ML estimates for real and hypothetical materials (not first-principles results).

ML-r2SCAN gives Hf2TiFeO in P4/mmm a real part of the relative permittivity at 633 nm of 6.
ML-r2SCAN+rVV10 predicts that S2InBi2 in P21/m has a real part of the relative permittivity at 633 nm of 8.
ML-r2SCAN gives Ti6Ga2Al in P-62m a real part of the relative permittivity at 633 nm of -1.
ML-r2SCAN gives Ba2RhPtSn4 in Amm2 a real part of the relative permittivity at 633 nm of 2.
ML-r2SCAN gives Pt2Nb in Fd-3m a real part of the relative permittivity at 633 nm of 5.
ML-r2SCAN predicts that CrIr7 in Pmmn has a real part of the relative permittivity at 633 nm of -13.
ML-r2SCAN predicts that LaAlAgSn2 in I-4m2 has a real part of the relative permittivity at 633 nm of 1.
ML-r2SCAN gives Mg8Au in I4/mmm a real part of the relative permittivity at 633 nm of -32.
ML-r2SCAN predicts that Y2Ru3Ge in R-3m has a real part of the relative permittivity at 633 nm of -7.
ML-r2SCAN gives CaCu4As2 in R-3m a real part of the relative permittivity at 633 nm of 12.
ML-r2SCAN gives La6Y2Ag2PtRh2 in P4mm a real part of the relative permittivity at 633 nm of -4.
ML-r2SCAN predicts that Ca3TeSe in P21/m has a real part of the relative permittivity at 633 nm of 2.
ML-r2SCAN predicts that LaIrPtTe in P4/nmm has a real part of the relative permittivity at 633 nm of 8.
ML-r2SCAN gives Cu2ScZr2S6 in P-31m a real part of the relative permittivity at 633 nm of 12.
ML-r2SCAN predicts that CrNi2Pd9 in P4/mmm has a real part of the relative permittivity at 633 nm of -15.
ML-r2SCAN predicts that Al2Cu21Ag11Rh in Cmcm has a real part of the relative permittivity at 633 nm of -14.
ML-r2SCAN predicts that Ca8Tc in I4/mmm has a real part of the relative permittivity at 633 nm of -8.
ML-r2SCAN predicts that Sr2IrAuIn4 in Amm2 has a real part of the relative permittivity at 633 nm of -1.
ML-r2SCAN predicts that BaSnSb2 in I4/mcm has a real part of the relative permittivity at 633 nm of 16.
ML-r2SCAN predicts that Sr2AuCu3 in Cm has a real part of the relative permittivity at 633 nm of -4.
ML-r2SCAN+rVV10 gives Y3As in Pnma a real part of the relative permittivity at 633 nm of 0.
ML-r2SCAN gives Y3Co5As2 in P4/mbm a real part of the relative permittivity at 633 nm of 2.
ML-r2SCAN predicts that LaAuGa in P63/mmc has a real part of the relative permittivity at 633 nm of -4.
ML-r2SCAN predicts that Ca4NiGa12 in Im-3m has a real part of the relative permittivity at 633 nm of -18.
ML-r2SCAN predicts that Ba2ZnAu4Al3 in P-4m2 has a real part of the relative permittivity at 633 nm of -10.
ML-r2SCAN predicts that Sc2Ga9Pt in Cmmm has a real part of the relative permittivity at 633 nm of -13.
ML-r2SCAN gives SrTi2Rh3 in P4/mmm a real part of the relative permittivity at 633 nm of 4.
ML-r2SCAN gives ThNiSn in Pnma a real part of the relative permittivity at 633 nm of 6.
ML-r2SCAN predicts that AgZnHf4 in P42/mnm has a real part of the relative permittivity at 633 nm of 2.
ML-r2SCAN predicts that Nb5B2P in I4/mcm has a real part of the relative permittivity at 633 nm of 3.
ML-r2SCAN predicts that MgNiRh4Ga2 in P4/mmm has a real part of the relative permittivity at 633 nm of -1.
ML-r2SCAN predicts that SrCo2Zn5 in Immm has a real part of the relative permittivity at 633 nm of -9.